Estimates for ideal, clean interfaces

Crystal & Method & Remark & Ideal work of separation [J m-2] \\
\hline
rhombohedral LaAlO3(11-20)/orthorhombic ScAlO3(001) interface & ML-estimated r²SCAN+rVV10 & - & 3.5 \\
tetragonal SrNb4O6(001)/cubic TiW(100) [bcc (100)] interface & ML-estimated r²SCAN+rVV10 & - & 2.1 \\
cubic ZrRu(100)/W(110) [Im-3m] interface & ML-estimated r²SCAN+rVV10 & - & 5.4 \\
tetragonal MnPt(001)/cubic TiN(100) interface & ML-estimated r²SCAN+rVV10 & - & 2.4 \\
tetragonal V5Si3(100)/cubic Nb(100) interface & ML-estimated r²SCAN+rVV10 & - & 5.4 \\
Cu(111) on a SrSnO3(001) substrate & ML-estimated r²SCAN+rVV10 & this method failed a lab check: a work of adhesion's change between two substrates & 1.6 \\
I41md NbP(101) on P63/mmc InGaO3(10-10) & ML-estimated r²SCAN+rVV10 & this method failed a lab check: work of separation & 1.8 \\
rhombohedral Ti5Al2C3(0001)/trigonal Rb2PtC2(10-10) interface & ML-estimated r²SCAN+rVV10 & this method failed a lab check: work of separation & 0.4 \\
orthorhombic GdAlO3(100)/rhombohedral KPrO2(10-14) interface & ML-estimated r²SCAN+rVV10 & - & 1 \\
hexagonal Cd(0001)/cubic CuI(110) interface & ML-estimated r²SCAN+rVV10 & this method failed a lab check: work of separation & 0.4 \\
rhombohedral NiS(02-21)/cubic Pb(100) interface & ML-estimated r²SCAN+rVV10 & - & 1.1 \\
TiSi2(111) [Fddd]/cubic Ac(100) interface & ML-estimated r²SCAN+rVV10 & - & 2.3 \\